Na<sub>2</sub>Y<sub>2</sub>Hg<sub>3</sub> (space group I4/mmm), (101) surface plane by ML-r2SCAN+rVV10 -> WF 3.0 eV
CaAcSi<sub>2</sub> (space group Amm2), (010) surface plane by ML-PBEsol -> WF 2.5 eV
Na<sub>2</sub>HgRh (space group Cmcm), (100) surface plane by ML-r2SCAN+rVV10 -> WF 2.6 eV
Co<sub>5</sub>Cu<sub>3</sub> (space group Cmmm), (110) surface plane by ML-r2SCAN -> WF 4.6 eV
CrCo<sub>2</sub>Ga<sub>3</sub> (space group P4/mmm), (103) surface plane by ML-r2SCAN -> WF 4.7 eV
PdIr3 (space group Pm-3m), (110) surface by ML-r2SCAN -> WF 5.1 eV
YCdAl<sub>3</sub> (space group I4mm), (100) surface plane by ML-r2SCAN -> WF 4.1 eV
BaPt<sub>3</sub>Ge<sub>2</sub> (space group Cmmm), (151) surface plane by ML-r2SCAN+rVV10 -> WF 3.4 eV